Learned estimates of DFT results for materials that may not exist (not calculations).

With ML-r²SCAN+U, we obtain for the (010) surface of BiFe3O6 in Pc an energy of filled surface states above the top of the valence band of 0.289 eV.
Calculations on Pa₂O₄Te in Aem2 with ML-DFT-r2SCAN yield a c-axis hole effective mass of 2.15 m_0.